Estimated by a model fitted to DFT

When MoO2(010) (tugarinovite structure) covered by Ta(110) is calculated with ML-predicted r2SCAN+rVV10 (remark: this method has passed no lab check, and failed one on pairs that react), the work of separation is 3.86 J/m^2. When Fm-3m Al(110) on P63/mmc Er(10-10) is calculated with ML-predicted r2SCAN+rVV10, the work of separation is 2.58 J/m^2. We ran ML-predicted r2SCAN+rVV10 on Pnma ZrGe(001) on Pbam Y4C5(010) and found that its work of separation is 2.55 J/m^2. We ran ML-predicted r2SCAN+rVV10 on a cubic Ca(111)/hexagonal V2AlC(10-10) stack and found that its work of separation is 1.77 J/m^2. We ran ML-predicted r2SCAN+rVV10 on C2/m Ta2Te3(20-1) on Fm-3m PrN(100) (remark: this method failed a lab check: work of separation) and found that its work of separation is 0.61 J/m^2. When a tetragonal BaCu2O2(112)/cubic CsF(100) stack is calculated with ML-predicted r2SCAN+rVV10, the work of separation is 0.46 J/m^2. We ran ML-predicted r2SCAN+rVV10 on an orthorhombic CuTe(001)/cubic HfO2(111) stack (remark: this method failed a lab check: work of separation) and found that its work of separation is 0.32 J/m^2. We ran ML-predicted r2SCAN+rVV10 on a zircon-type ThSiO4(100)/cubic GaAs(110) stack and found that its work of separation is 0.53 J/m^2. We ran ML-predicted r2SCAN+rVV10 on NiAl(110) on ZnTiO3(0001) (ilmenite structure) (remark: this method failed a lab check: a work of adhesion's change between two substrates) and found that its work of separation is 1.21 J/m^2. We ran ML-predicted r2SCAN+rVV10 on a bixbyite Dy2O3(110)/rhombohedral CaCN2(01-12) stack and found that its work of separation is 1.24 J/m^2. When a tetragonal VNi3(001)/antifluorite Rh2P(111) stack is calculated with ML-predicted r2SCAN+rVV10, the work of separation is 3.72 J/m^2. When I41md TaAs(001) on I4/mcm Hf2Si(001) is calculated with ML-predicted r2SCAN+rVV10, the work of separation is 5.19 J/m^2. When Pbcm PbO(100) on P63/mmc Na3Sb(0001) is calculated with ML-predicted r2SCAN+rVV10, the work of separation is 0.31 J/m^2. When a cubic GaAs(111)B/orthorhombic KO(111) stack is calculated with ML-predicted r2SCAN+rVV10, the work of separation is 0.87 J/m^2. When a tetragonal TiAl3(101)/tetragonal MoO2(101) stack is calculated with ML-predicted r2SCAN+rVV10, the work of separation is 3.31 J/m^2. We ran ML-predicted r2SCAN+rVV10 on a tetragonal Sn(101)/D03 LaMg3(110) stack and found that its work of separation is 1.82 J/m^2. When P4/mbm YB4(001) on P2/c InNbO4(010) is calculated with ML-predicted r2SCAN+rVV10 (remark: this method failed a lab check: work of separation), the work of separation is 2.77 J/m^2. When a D8m W5Si3(110)/orthorhombic Si2CN4(100) stack is calculated with ML-predicted r2SCAN+rVV10 (remark: this method failed a lab check: work of separation), the work of separation is 2.44 J/m^2. We ran ML-predicted r2SCAN+rVV10 on a hexagonal close-packed Lu(10-10)/NaCl-type KH(100) stack (remark: this method failed a lab check: work of separation) and found that its work of separation is 0.79 J/m^2. We ran ML-predicted r2SCAN+rVV10 on an orthorhombic HfTe5(010)/TaN(10-11) [P-6m2] stack and found that its work of separation is 2.1 J/m^2. When an orthorhombic CuSe2(010)/cubic GaSb(100) stack is calculated with ML-predicted r2SCAN+rVV10 (remark: this method failed a lab check: work of separation), the work of separation is 0.63 J/m^2. When P6/mmm YSi2(10-11) on Cmcm YGe3(001) is calculated with ML-predicted r2SCAN+rVV10, the work of separation is 1.51 J/m^2. We ran ML-predicted r2SCAN+rVV10 on an orthorhombic InGaN2(010) [wurtzite (10-10)]/orthorhombic TlF(100) stack and found that its work of separation is 0.65 J/m^2. When BaSO4(100) (baryte structure) covered by Os(0001) is calculated with ML-predicted r2SCAN+rVV10 (remark: this method failed a lab check: a work of adhesion's change between two substrates), the work of separation is 0.65 J/m^2. When a 3C-Ag(100)/full-Heusler Co2FeAl(110) stack is calculated with ML-predicted r2SCAN+rVV10, the work of separation is 2.76 J/m^2. We ran ML-predicted r2SCAN+rVV10 on a hexagonal Be(0001)/cubic Ti2C(111) stack and found that its work of separation is 4.39 J/m^2. We ran ML-predicted r2SCAN+rVV10 on a cubic PtAl(110)/orthorhombic Si2CN4(100) stack (remark: this method failed a lab check: work of separation) and found that its work of separation is 1.67 J/m^2. When a cubic InAs(111)A/rhombohedral TlBiS2(01-12) stack is calculated with ML-predicted r2SCAN+rVV10, the work of separation is 1.14 J/m^2. We ran ML-predicted r2SCAN+rVV10 on I4/mcm CuAl2(110) on I-42d MgSiAs2(001) (remark: this method failed a lab check: work of separation) and found that its work of separation is 1.53 J/m^2. When a tetragonal BaCu2O2(100)/M'-type GdTaO4(001) stack is calculated with ML-predicted r2SCAN+rVV10, the work of separation is 1.24 J/m^2. We ran ML-predicted r2SCAN+rVV10 on an A15 Nb3Te(110)/cubic ZnTe(110) stack (remark: this method failed a lab check: work of separation) and found that its work of separation is 2.49 J/m^2. We ran ML-predicted r2SCAN+rVV10 on a hexagonal MoP(0001)/MoSi2-type OsAl2(101) stack (remark: this method failed a lab check: work of separation) and found that its work of separation is 4.35 J/m^2.